Values estimated by a neural network for known or invented materials (not first-principles results).

Ba₂Sc₅S₃(0 1 0) slab (Ibam, No. 72); ML-RPBE; RPBE-calculated adsorption energy E_ads for CO: -2.55 eV
Nb₄PGa₄(0 1 0) slab (Pbam, No. 55); ML-r2SCAN+rVV10; surface formation energy: 1.86 J/m^2
CaPb₄Se₅ (I4/m, No. 87); ML-r2SCAN+rVV10; me*: 0.200 mₑ
1L-ZrSe₃ on a MoSi₂(110) electrode; ML-r2SCAN+rVV10 with HSE06 band edges (remark: this method failed a lab check); n-type SBH: 0.30 eV
solid solution of sulfur in copper at a temperature of 500 K; ML-r²SCAN; ΔG_seg (bulk → GB): -1.00 eV
a-Zn–O–N (52.9 at.% Zn, 35.3 at.% O and 11.8 at.% N); ML-r²SCAN (remark: a learned potential made the glass); static relative permittivity: 13.3
HfMgZn₂Ag₇Bi (Cmmm, No. 65); ML-r²SCAN; estimated band-gap energy: 0.00 eV
LaYTeO₆ (P2₁/c, No. 14); ML-r²SCAN; hole effective mass mh*: 5.8 mₑ
GaAgSb₃Se₂O₁₂ (Pnma, No. 62); ML-HSE; estimated band-gap energy: 1.95 eV
Pd₅B₂(201) contact on MgPdF₆(21-3-2); ML-r2SCAN+rVV10 with HSE06 band edges (remark: this method failed a lab check); n-type SBH: 0.88 eV
KNaLiCa2Cl11 (Cc); ML-r2SCAN+rVV10; hole effective mass mh*: 8.8 mₑ
a-Ga₀.₇Ta₀.₃O₁.₈ on a 1L-WS₂ substrate; ML-r2SCAN with hybrid band edges (remark: a learned potential made the glass; this method failed a lab check); conduction-band offset ΔEc (Ga₀.₇Ta₀.₃O₁.₈ minus WS₂): 0.64 eV
(NH₄)₂LiFeF₆ (Fm-3m, No. 225); ML-HSE; electronic dielectric constant: 2.24
Mn₃Ni (Fm-3m, No. 225); ML-r²SCAN; ħω_p: 4.88 eV
TiCoSb(110) with a Cu₃TaS₄(110) overlayer; ML-r2SCAN+rVV10 (remark: this method failed a lab check); interface separation energy: 1.60 J/m^2
Hf6TiSb2 (P-62m); ML-PBEsol+SOC; bulk resistivity at room temperature: 82 micro-ohm cm